Machine-learning estimates for real and hypothetical materials

- amorphous Ta55Mg25Ge20 oxide: ML-DFT-r2SCAN (remark: a learned potential made the glass) εs 14
- amorphous HfMgZrSiON (23 at.% Hf, 7.8 at.% Mg, 4.1 at.% Zr, 2.2 at.% Si, 56 at.% O and 6.9 at.% N): ML-r2SCAN with HSE06's shift (remark: a learned potential made the glass; this method failed a lab check) estimated band gap energy by the Tauc method 4.4 eV